# Values estimated by a neural network for materials that may not exist

When La_Sr in Sr₂CoTaO₆ in Fm-3m is calculated with ML-r2SCAN with HSE06 band edges (remark: further charges may be stable), the (+/0) thermodynamic transition level above the valence band edge is 3.37 eV.
We ran ML-HSE on Pb_Bi in BiSbO₄ in C2/c (remark: further charges may be stable) and found that its (+/0) thermodynamic transition level above the valence band edge is 0.77 eV.
We ran ML-HSE on Hᵢ in α-Li₂O (remark: further charges may be stable) and found that its (+/0) thermodynamic transition level above the valence band edge is 4.21 eV.
We ran ML-r2SCAN+rVV10 with HSE06 band edges on a substitutional samarium impurity at the germanium site in monoclinic LaGaGeS$_{4}$ in P2$_{1}$, no. 4 (remark: further charges may be stable; 4f levels left out) and found that its (+/0) thermodynamic transition level above the valence band edge is 1.57 eV.
We ran ML-HSE on Va_H in Se₁₉H₂₀O in Cmc2₁ (remark: further charges may be stable) and found that its (+/0) thermodynamic transition level above the valence band edge is 0.79 eV.
We ran ML-r2SCAN with HSE06 band edges on Ba_Ag in AgSbS₂ in C2/c (remark: further charges may be stable) and found that its (+/0) thermodynamic transition level above the valence band edge is 1.84 eV.
When Va_N in C₆H₁₅Cu₆NS₅ in P-1 is calculated with ML-HSE (remark: further charges may be stable), the (+/0) thermodynamic transition level above the valence band edge is 0.24 eV.
We ran ML-HSE on Cl_O in Cs₃Sr₂NpO₆ in C2/m (remark: further charges may be stable) and found that its (+/0) thermodynamic transition level above the valence band edge is 1.98 eV.